compound, symmetry, system, functional, remark, result
In2Pd7PtZr2, P3m1, "V_Pd^{0}, Pd-rich", ML-r²SCAN, -, E_f 1.19 eV
crystalline CdNb/amorphous HfSiO4 interface, -, -, ML-r²SCAN, a learned potential made the glass, rigid work of separation 1.21 J m⁻²
ZrRh3 deposited on InAs(001), -, -, ML-r²SCAN, -, interfacial energy γ 0.39 J m⁻²
Ir(111) on MgF2(101) (rutile structure), -, -, ML-r2SCAN+rVV10 with HSE06 band edges, -, n-type Schottky barrier height 4.03 eV